Estimated by a model fitted to DFT

compound, symmetry, system, theory, remark, result
ferroelectric orthorhombic HfO2, -, defect pair of Hf-site Ta and Hf-site Ti (TaHf–TiHf), ML-DFT-HSE06, shallow levels aren't counted, (3-/4-) level relative to the valence band maximum 5.51 eV
β-Ga2O3, C2/m, Nb on Ga's site next to Nb on Ga's site, estimated DFT-HSE06, shallow levels aren't counted, (4+/3+) level relative to the valence band maximum 2.12 eV
wurtzite ZnO, P6_3mc, "interstitial Au diffusion, 1- charge state", estimated DFT-r2SCAN, -, migration barrier 0.76 eV
2H-MoS2, P6_3/mmc, defect pair of Mo-site Al and the Cu interstitial (Al_{Mo}–Cu_{i}), ML-predicted DFT-HSE06, shallow levels aren't counted, (-/2-) level relative to the valence band maximum 0.55 eV
corundum (Al2O3), -, defect pair of O-site S and Al-site Sn (SO–SnAl), ML-estimated DFT-HSE06, -, binding energy of the complex for S_{O}[0] + Sn_{Al}[-] → (S_{O}–Sn_{Al})[-] (isolated defects minus complex) 0.58 eV
ZrO2, P42/nmc, "Pd migration by the interstitial mechanism, tetragonal, charge +2", ML-estimated DFT-r2SCAN, -, migration barrier 2.16 eV
3C-SiC, F-43m, Ga on Si's site next to interstitial Cr, ML-DFT-HSE06, -, binding energy of the complex for neutral defects (isolated defects minus complex) 2.65 eV
rock salt MgO, -, defect pair of Mg-site Sc and O-site Te (ScMg–TeO), ML-DFT-HSE06, shallow levels aren't counted, (4+/3+) level relative to the valence band maximum 0.05 eV